# Neural-network predictions for known or invented materials (not simulated directly)

Mg2TeS [Pna21], (210) surface / ML-r²SCAN+rVV10 / ionization potential (IP) 6.2 eV
BiIn3Se6 [Pnma] / ML-r²SCAN+rVV10 / predicted electronic band gap 1.3 eV
AgAlO2 [Fmmm] / ML-r²SCAN / ΔHf -2.1 eV atom⁻¹
a-WO₃–P₂O₅ (81.7 mol% WO₃, 18.3 mol% P₂O₅) / ML-r²SCAN with HSE06's shift (remark: a learned potential made the glass; this method failed a lab check) / predicted Tauc gap 4.0 eV
NbRh2Au [Pmmn] / ML-r²SCAN / shear modulus of elasticity 76 GPa
Sn [I4/mmm], dilute Sc solute / ML-r²SCAN / solution energy referenced to the solute's elemental chemical potential -0.7 eV
Ag2 Cd1 Pb1 S2 Se2 [C2, No. 5], (001) slab / an ML model of the study of adsorption in HSE06+D4 (starting from r²SCAN+rVV10's structures) / HSE06-D4 Ead of O 2.3 eV
Mo1 O6 Sc2 [P4₂/mnm, No. 136], neutral molybdenum vacancy, Mo-rich / ML-r²SCAN / energy of formation 14.5 eV